Estimated by a model fitted to DFT

W at a site normally held by Se adjacent to substitutional Al on the W site in bulk 2H-WSe2 was studied in ML-estimated HSE06 (remark: shallow levels aren't counted), where its 0/-1 thermodynamic level (from VBM) equals 0.34 eV.
C occupying one O site and a vacancy left by a missing Zr atom on neighbouring sites in m-ZrO2 was studied in estimated HSE06 (remark: shallow levels aren't counted), where its ε(0/-1) above the valence band maximum equals 3.37 eV.
The Na_Hf-N_i pair in HfO2 (space group Pca21) was studied in ML-HSE06 (remark: shallow levels aren't counted), where its +1/0 level, VBM-referenced equals 1.5 eV.
The S_Si substitutional defect next to one I atom in place of a host C atom in 4H-SiC was studied in ML-predicted HSE06 (remark: shallow levels aren't counted), where its (+2/+1) level measured from the valence band maximum equals 1.84 eV.
Within estimated HSE06, Si on O's site next to Si on O's site in α-quartz SiO2 (remark: shallow levels aren't counted) is found to have a ε(0/-1) referenced to the valence band edge of 5.32 eV.
Nb substituting for Mo beside Ba at a Mo site in molybdenite (MoS2) (space group P63/mmc) was studied in surrogate HSE06 (remark: shallow levels aren't counted), where its energy of the -2/-3 transition above the valence band top equals 1.28 eV.
Within ML-predicted HSE06, Mo at a site normally held by La and the Ga-on-La substitution side by side in rhombohedral LaAlO3 (space group R-3c) (remark: shallow levels aren't counted) is found to have a transition level above valence band (-2/-3) of 4.75 eV.
A Mg_La substitution paired with Sb replacing a La atom in hexagonal La2O3 (space group P-3m1) was studied in ML-predicted HSE06 (remark: shallow levels aren't counted), where its location of ε(+1/-1) above the valence band edge equals 3.07 eV.
Within ML-HSE06, the first-neighbour pair formed by Li occupying one Ga site and the La_Ga substitutional defect in α-GaN (remark: shallow levels aren't counted) is found to have a -1/-2 level relative to the VBM of 1.52 eV.
Mn at an interstitial site next to F at a site normally held by O in β-Ga2O3 (space group C2/m) was studied in estimated HSE06 (remark: shallow levels aren't counted), where its transition level above valence band (+3/+2) equals 2.21 eV.
Within surrogate HSE06, the Mg_Si-Ta_Si pair in β-Si3N4 (remark: shallow levels aren't counted) is found to have a (+1/0) level measured from the valence band maximum of 0.34 eV.
Within ML-predicted HSE06, the N_O-P_O pair in zincite (ZnO) (remark: shallow levels aren't counted) is found to have a transition level above valence band (+3/+2) of 0.43 eV.
Within ML-HSE06, substitutional Be on the Hf site in the first coordination shell of the Cu_Hf substitutional defect in HfZrO4 (space group Pc) (an ordered alloy) (remark: shallow levels aren't counted) is found to have a -4/-5 ionization level above the VBM of 3.28 eV.
The first-neighbour pair formed by Cd substituting for Al and a single Na interstitial in wurtzite AlN was studied in estimated HSE06 (remark: shallow levels aren't counted), where its +1/0 charge-state transition energy above the VBM equals 0.39 eV.
Within ML-HSE06, the Fe_i-Si_i complex in diamond cubic Si (space group Fd-3m) (remark: shallow levels aren't counted) is found to have an energy of the +2/+1 transition above the valence band top of 0.15 eV.
Within surrogate HSE06, a complex of substitutional Mg on the Zn site and a vacancy on the Zn sublattice at nearest-neighbour separation in zinc-blende ZnTe (remark: shallow levels aren't counted) is found to have a (-1/-2) level measured from the valence band maximum of 0.53 eV.
A complex of substitutional Re on the In sublattice and a Zn atom occupying an In site in zinc-blende InP (space group F-43m) was studied in surrogate HSE06 (remark: shallow levels aren't counted), where its transition level above valence band (0/-1) equals 1.33 eV.
Within ML-predicted HSE06, substitutional Al on the Sc site immediately neighbouring an interstitial Ni atom in bixbyite Sc2O3 (remark: shallow levels aren't counted) is found to have an energy of the +3/+2 transition above the valence band top of 0.88 eV.
Ge substituting for Ga and substitutional Cu on the In site on neighbouring sites in In0.5Ga0.5As, with In and Ga in alternate (001) planes (the real alloy is mostly random) was studied in estimated HSE06 (remark: shallow levels aren't counted), where its ε(0/-1) − E_V equals 0.1 eV.
Within ML-estimated HSE06, Sc substituting for Hf beside La replacing a Hf atom in hafnon (HfSiO4) (remark: shallow levels aren't counted) is found to have an energy of the 0/-1 transition above the valence band top of 0.71 eV.
A Zr_Ga substitution beside fluorine at an arsenic site in zinc-blende GaAs (space group F-43m) was studied in estimated HSE06 (remark: shallow levels aren't counted), where its transition level above valence band (+3/+1) equals 0.26 eV.
The Ti_B-Li_i complex in h-BN (space group P63/mmc) was studied in ML-estimated HSE06 (remark: shallow levels aren't counted), where its +1/0 charge-state transition energy above the VBM equals 3.17 eV.
The C_O-Ge_Y pair in bixbyite Y2O3 was studied in ML-HSE06 (remark: shallow levels aren't counted), where its -1/-3 level, VBM-referenced equals 4.66 eV.
Within ML-predicted HSE06, a Ni interstitial beside interstitial N in rutile TiO2 (remark: shallow levels aren't counted) is found to have a transition level above valence band (0/-1) of 2.79 eV.